ML-DFT (r2SCAN) predicts that MgPt$_{2}$Cu [Fm$\bar{3}$m] has an estimated band gap of 0.00 eV.

ML-r2SCAN with HSE06 band edges gives the $\mathrm{V_{F}}$ defect in Ag$_{5}$InF$_{8}$ [C2/m] (remark: further charges may be stable) a charge-state transition level (+1/0) referenced to the VBM of 1.89 eV.